ML-r²SCAN with HSE06 band edges predicts that NbPt2 on InP(110) (remark: this method failed a lab check) has an electron barrier of 0.4 eV.
ML-r²SCAN with HSE06 band edges predicts that VP4 in contact with ZnS (001) (remark: this method failed a lab check) has an electron barrier of 1.6 eV.
ML-r²SCAN with HSE06 band edges predicts that TiRe in contact with diamond (001) (remark: this method failed a lab check) has an electron barrier of 4.1 eV.
ML-r²SCAN with HSE06 band edges gives Y5Si3 on GaSb(001) (remark: this method failed a lab check) an electron barrier of 0.2 eV.
ML-r²SCAN with HSE06 band edges predicts that Sn4As3 in contact with In2AsP (001) (remark: this method failed a lab check) has an electron barrier of 0.0 eV.
ML-r²SCAN with HSE06 band edges predicts that ZrSi in contact with ZnS (001) (remark: this method failed a lab check) has an electron barrier of 1.0 eV.
ML-r²SCAN with HSE06 band edges predicts that Zr3In on GaN(0001) (remark: this method failed a lab check) has an electron barrier of 0.9 eV.
ML-r²SCAN with HSE06 band edges gives NbPd3 in contact with Si (001) (remark: this method failed a lab check) an electron barrier of 0.6 eV.
ML-r²SCAN with HSE06 band edges predicts that HfCo in contact with InAlP2 (001) (remark: this method failed a lab check) has an electron barrier of 0.9 eV.
ML-r²SCAN with HSE06 band edges gives Au3In in contact with AlGaAs2 (110) (remark: this method failed a lab check) an electron barrier of 1.2 eV.
ML-r²SCAN with HSE06 band edges gives LaNi3 in contact with In2AsP (110) (remark: this method failed a lab check) an electron barrier of -0.2 eV.
ML-r²SCAN with HSE06 band edges predicts that Rh2Si in contact with GaN (0001) (remark: this method failed a lab check) has an electron barrier of 1.2 eV.